ML-DFT-r2SCAN predicts that As4Ga2MgSi (No. 121) (at T = 300 K) has a phonon frequency below which 90% of the heat is carried of 107 cm⁻¹.
ML-r2SCAN+U predicts that BaMn(SO4)2 (C2/m) (at 300 K) has a phonon frequency below which 90% of the heat is carried of 251 cm⁻¹.
ML-DFT-r2SCAN predicts that Mn3Po8Se4Sr2Y4 (No. 227) (at T = 300 K) has a phonon frequency below which 90% of the heat is carried of 72.6 cm⁻¹.
ML-DFT-r2SCAN predicts that Cd2Ga8SbAs7S2 (I222) (at 300 K) has a phonon frequency below which 90% of the heat is carried of 100 cm⁻¹.
ML-DFT-r2SCAN gives F2O7Si2SrY2 (No. 2) (at T = 300 K) a phonon frequency below which 90% of the heat is carried of 190 cm⁻¹.
ML-r2SCAN+rVV10 gives Hf6O31Sn7Ta2 (No. 5) (at T = 300 K) a phonon frequency below which 90% of the heat is carried of 165 cm⁻¹.
ML-DFT-r2SCAN predicts that AsCaFZn (No. 129) (at T = 300 K) has a phonon frequency below which 90% of the heat is carried of 217 cm⁻¹.
ML-DFT-r2SCAN predicts that Be2Nb2O7 (P-1) (at 300 K) has a phonon frequency below which 90% of the heat is carried of 214 cm⁻¹.
ML-DFT-r2SCAN predicts that Zn8O7S (F-43m) (at 300 K) has a phonon frequency below which 90% of the heat is carried of 126 cm⁻¹.
ML-r2SCAN+rVV10 gives AgBaP (No. 194) (at T = 300 K) a phonon frequency below which 90% of the heat is carried of 103 cm⁻¹.
ML-r2SCAN+rVV10 predicts that Ag2P2SbSe7 (No. 5) (at T = 300 K) has a phonon frequency below which 90% of the heat is carried of 72.1 cm⁻¹.
ML-DFT-r2SCAN gives NaO3P (No. 2) (at T = 300 K) a phonon frequency below which 90% of the heat is carried of 355 cm⁻¹.